However they are worded, all statements below give machine-learned estimates of the named method's results, not calculations or measurements. Some random noise has been added.

Within the ML-estimated DFT (r2SCAN) approximation, the work of separation after relaxation for the Ni(111)-on-ZnTiO3(0001) interface carrying 1/2 ML of O (remark: not checked against measurements) takes the value about 0.2 J m⁻².
The association energy for neutral defects (energy cost of separating the pair) obtained with ML-estimated hybrid DFT (HSE06) for a Fe substitutional paired with Co at an interstitial site in diamond cubic Si (Fd-3m) is 1.8 eV.
System: an interface holding 4.3 B atoms per square nanometre between Al(001) and TaSi2(11-21) (remark: this method has passed no lab check, and failed one on pairs that react); functional: ML-estimated r2SCAN+rVV10; relaxed separation energy per unit area: 2.19 J m⁻².
In ML-estimated hybrid DFT (HSE06), the trap binding energy (last interstitial only, all species neutral, positive if trapped) associated with one Ta atom in an interstitial position added to the In2V complex in diamond-cubic germanium (Fd-3m) is about 2.44 eV.
Result for Nb(110) on Ta2C(0001) with C at a coverage of 1/4 ML trapped beneath the film (remark: this method has passed no lab check, and failed one on pairs that react), ML-estimated r2SCAN+rVV10 level, relaxed adhesion energy (work per area to split the interface, minimized over which surface keeps the impurity): 5.7 J m⁻².
ML-estimated hybrid DFT (HSE06) binding energy E_b (neutral pair from neutral constituents, isolated defects minus complex) for a carbon interstitial defect next to a hydrogen interstitial defect in rutile germanium dioxide: 1.6 eV.
Entry for a complex of Cd substituting for Sr and Br substituting for O (CdSr–BrO) in tetragonal strontium titanate (I4/mcm, tetragonal): ML-estimated hybrid DFT (HSE06) E_bind (> 0 is attractive) for neutral pair from neutral constituents = 1.8 eV.
